Surrogate-model predictions

Q: What does ML-estimated r2SCAN+rVV10 give for Pd7Se2(10-1) deposited on PbTe(100) (remark: this method failed a lab check: work of separation)?
A: The work of separation (WoS) is 1.35 J/m2.

Task: estimate the ML-estimated r2SCAN+rVV10 result for I4/mmm MoSi2(001) on R-3m HgIn(10-14).
Answer: work of separation (WoS) 1.49 J/m2

Q: What does ML-estimated r2SCAN+rVV10 give for P4/mmm FeNi(001) on Fm-3m K2O(111) (remark: this method failed a lab check: work of separation)?
A: The work of separation (WoS) is 0.48 J/m2.

Q: What does ML-estimated r2SCAN+rVV10 give for Hf5Al3N(10-10) deposited on tetragonal PbTiO3(210) (remark: this method failed a lab check: work of separation)?
A: The work of separation (WoS) is 2.27 J/m2.

Q: What does ML-estimated r2SCAN+rVV10 give for Li2Te(110) deposited on MgAl2C2(10-11)?
A: The work of separation (WoS) is 0.46 J/m2.

Task: estimate the ML-estimated r2SCAN+rVV10 result for Cmcm BaPd(010) on I4/mcm Zr2Ni(110).
Answer: work of separation (WoS) 1.66 J/m2

Q: What does ML-estimated r2SCAN+rVV10 give for P63/mcm Zr5Al3C(10-10) on Pm-3m ScF3(110) (remark: this method failed a lab check: work of separation)?
A: The work of separation (WoS) is 0.89 J/m2.

Task: estimate the ML-estimated r2SCAN+rVV10 result for ScPd3(110) deposited on TiSb2(112).
Answer: work of separation (WoS) 2.85 J/m2

Q: What does ML-estimated r2SCAN+rVV10 give for hexagonal Co(10-10) deposited on TaNi3(001)?
A: The work of separation (WoS) is 4.99 J/m2.

Task: estimate the ML-estimated r2SCAN+rVV10 result for Mg2GeO4(111) deposited on Ba3V2O8(0001).
Answer: work of separation (WoS) 2 J/m2

Q: What does ML-estimated r2SCAN+rVV10 give for ZrPtGe(001) deposited on NiSb(0001)?
A: The work of separation (WoS) is 4.08 J/m2.

Task: estimate the ML-estimated r2SCAN+rVV10 result for Mo2C(010) deposited on Ru7B3(10-10).
Answer: work of separation (WoS) 4.88 J/m2

Task: estimate the ML-estimated r2SCAN+rVV10 result for Pm-3m TbMg(110) on P4/nmm ZrSiSe(001).
Answer: work of separation (WoS) 1.63 J/m2

Q: What does ML-estimated r2SCAN+rVV10 give for ZrN(100) deposited on PdGa(100)?
A: The work of separation (WoS) is 1.93 J/m2.

Q: What does ML-estimated r2SCAN+rVV10 give for Hf(0001) deposited on BaZnOS(110) (remark: this method failed a lab check: work of separation)?
A: The work of separation (WoS) is 3.09 J/m2.

Q: What does ML-estimated r2SCAN+rVV10 give for Pd(001) on HfO2(110) (polar orthorhombic hafnia structure) (remark: this method failed a lab check: a work of adhesion's change between two substrates)?
A: The interfacial cleavage energy is 1.62 J/m2.